Properties predicted by machine learning for possibly hypothetical materials (not first-principles results).

ML-r2SCAN+rVV10 run on ScAlO3(001)/SrGa2Te4(010) interface finished: interface dipole = 0.62 eV
ML-r2SCAN+rVV10 run on P21/c Mg3P2O8(011) on C2/c BiVO4(010) finished: interface dipole = 0.52 eV
ML-r2SCAN+rVV10 run on ZrSe3(001)/La2O2S(01-11) interface finished: interface dipole = 0.09 eV
ML-r2SCAN+rVV10 run on As2Se3(010)/Ca2Si(011) interface, lattice match 2 finished: interface dipole = 2.06 eV
ML-r2SCAN+rVV10 run on rhombohedral BaTiO3(11-20)/Sc2O2S(0001) interface finished: interface dipole = -0.76 eV
ML-r2SCAN+rVV10 run on Nb3Al2C(110)/ferroelectric orthorhombic ZrO2(100) interface, lattice match 4 finished: interface dipole = -0.25 eV
ML-r2SCAN+rVV10 run on ZnSnSb2(110)/CaO(100) interface finished: interface dipole = 1.65 eV
ML-r2SCAN+rVV10 run on AlPO4(0001)/KMnF3(111) interface finished: interface dipole = 1.67 eV